Estimates from a network trained on simulations for known or invented materials:

At the ML-r2SCAN+rVV10 with HSE06 band edges level, AuAl₂ (111)/1L-ZrS₃ (remark: this method failed a lab check) shows a barrier height ΦBn of 0.18 eV. According to ML-r2SCAN+rVV10 with HSE06 band edges, monolayer ZrS2 on Au(111) (remark: this method failed a lab check) has a barrier height ΦBn of 0.33 eV.